Estimates, from a fitted model

For each compound: ML-estimated band gap energy [electron volts]; ML-estimated rigidity modulus [GPa]; ML-estimated incompressibility [GPa]; ML-estimated thermal conductivity [W/(m K)]
Co2.55Ni0.45O4 is 1.3 70 210 7.7
Li0.2Ag0.8InSe2 is 1.4 14.4 42 0.81
Hf0.57Ti0.43S2 is 1.1 26.7 40 4.20
CaAlGeF is 1.0 35.3 65 3.61
Na0.38K0.62AsSe2 is 1.9 9.5 17 0.86
CsRbS3Zr is 2.5 12.7 24 0.88
Al0.77B0.23As0.56Sb0.44 is 1.4 42.8 76 11.8
RhSbSe4 is 0.9 23.5 44 2.73